Estimated by a model fitted to DFT

cubic zinc sulfide (100) with a tetragonal titanium trialuminide (001) overlayer | surrogate r²SCAN+rVV10 (remark: this method failed a lab check: work of separation) | W_sep: 2.11 J m-2